About these data: all values are estimated by a machine-learned model of the named method and are neither calculated nor measured. Some random noise has been added.

[ML-estimated HSE06] The complex binding energy (sum of the two neutral formation energies minus that of the neutral pair) for the Mn-on-Si substitution and Se at a site normally held by Ge on neighbouring sites in SiGe, ordered as zinc blende (the real alloy is random) is 2.48 eV.
For the pair dissociation energy (energy needed to split the neutral pair into isolated neutral defects) for a complex of S on a host lattice site and Zn at an interstitial site at nearest-neighbour separation in Ge, the ML-estimated HSE06 value is 2.1 eV.
The ML-estimated HSE06 value of the overall cluster binding energy (all species neutral, positive when more stable than the fully separated parts) for the InSeV complex in germanium is 3.6 eV.
This section concerns one Mn atom in place of a host Ge atom directly beside Al at an interstitial site in germanium, whose neutral-state binding energy in ML-estimated HSE06 is about 2.4 eV.
The short answer is that the ML-estimated HSE06 complex binding energy (sum of the two neutral formation energies minus that of the neutral pair) for the nearest-neighbour configuration of an interstitial Mn atom and W occupying one Ge site in SiGe, ordered as zinc blende (the real alloy is random) is 1.83 eV.
This section concerns a complex of one Ca atom in place of a host Ge atom and substitutional Ru at nearest-neighbour separation in germanium, whose neutral-pair binding energy in ML-estimated HSE06 is 1.45 eV.
With ML-estimated HSE06, the defect-defect binding energy for a pair of adjacent defects in germanium comprising interstitial Zn and an extra Ru atom between lattice sites (remark: all defects neutral) is 1.3 eV.
ML-estimated HSE06 predicts the neutral binding energy (referenced to the two isolated neutral defects, positive if pairing is favoured) for the first-neighbour pair formed by the Ca-on-Si substitution and a single vanadium interstitial in SiGe, ordered as zinc blende (the real alloy is random) to be 2.37 eV.
The ML-estimated HSE06 result for the binding energy (cost of moving the two defects far apart, all species neutral) of a substitutional Ta atom and the Cr-on-Ge substitution in adjacent positions in the germanium lattice is 1.7 eV.
Modelling the Na_Si substitutional defect immediately neighbouring a single Na interstitial in SiGe, ordered as zinc blende (the real alloy is random) with ML-estimated HSE06, one finds that the defect binding energy (pair and separate parts all uncharged, positive means bound) is 2.06 eV.
At the ML-estimated HSE06 level, the pair dissociation energy (energy needed to split the neutral pair into isolated neutral defects) for the 1NN complex of the Co-on-Si substitution with Ag substituting for Si in Si (Fd-3m) is 0.08 eV.
Based on ML-estimated HSE06, the pair binding energy (energy of the isolated neutral defects minus that of the neutral pair) for Se at a site normally held by Si adjacent to the F-on-Si substitution in SiGe, ordered as zinc blende (the real alloy is random) is estimated at 1.6 eV.
